Surrogate-model predictions

Vanadium in an interstitial position neighboring Mn in an interstitial position in silicon was studied in ML-estimated HSE06 hybrid DFT, where its binding energy (positive if they attract) (Fermi level at mid-gap) equals 0.72 eV.
Within surrogate HSE06 hybrid DFT, the (Mo_Ga + Mg_Ga) complex in gallium nitride is found to have a binding energy (positive if they attract) (Mg_Ga(-1) + Mo_Ga(+2) → Mg_Ga–Mo_Ga(+1)) of 0.98 eV.
Within ML-HSE06 hybrid DFT, the (Lu_Hf + F_O) complex in orthorhombic hafnia in Pca21, no. 29 is found to have a binding energy (positive if they attract) (F_O(+1) + Lu_Hf(-1) → F_O–Lu_Hf(0)) of 0.42 eV.
The (Si_Al + Se_O) complex in corundum (aluminum oxide) was studied in ML-HSE06 hybrid DFT, where its binding energy (positive if they attract) (Se_O(0) + Si_Al(+1) → Se_O–Si_Al(+1)) equals 0.3 eV.